# Output of a DFT surrogate for possibly hypothetical materials

B₄Mn₃O₁₂Y [R3]
functional: ML-r2SCAN+U
min(E$_{non}$-FM) − E$_{FM}$: 3 meV per magnetic atom